Estimates, from a fitted model

ML-estimated electron affinity [electron-volts]:
Al1 In1 Nd4 S9 (Aea2, #41) 3.81
S1 Te1 (Pm-3m, #221) 4.56
K0.4Rb0.6Br 0.77
Br3 Rh1 5.13
P1 Rb3 1.27
CsK2As (Fm-3m) 0.92
Cu1.63Sn0.37Cl2 3.27
Mn1 P1 Se1 4.27
InSb0.14As0.86 4.54
Ba2 O9 Pd1 Sc4 2.31
NiAg10TeC3N2 3.81
Na0.1Li1.9Te 1.99
Sn0.99Ge0.01S 3.84
Ag2 As1 Cs1 1.96
CH6NSnF3 (Pc, #7) 2.49
As2 Se5 4.05
C1 N4 Ti2 (P-3m1, #164) 3.62
N2 S3 Tb4 3.03
C6 K1 N6 Na2 Rh1 1.79
Zn1.8Sn0.2N2 3.86
CeH6NCBr3 3.64
Al1.2Ga0.8O3 2.07
Al2Ag2Sm2S3Cl8 3.55
Ag7 P2 Rb5 S11 2.54
Ag1 Al2 Li1 S4 3.45
Si0.7Sn0.3S2 4.06
KCeGeSe4 3.70
C3 Li10 N2 Te1 Zn1 (Pbcm, #57) 1.28
Cl8 Mg1 Mo1 5.33
I2 O7 6.25
Au1 S1 4.90
Br4 Hf1 (C2/c, #15) 3.59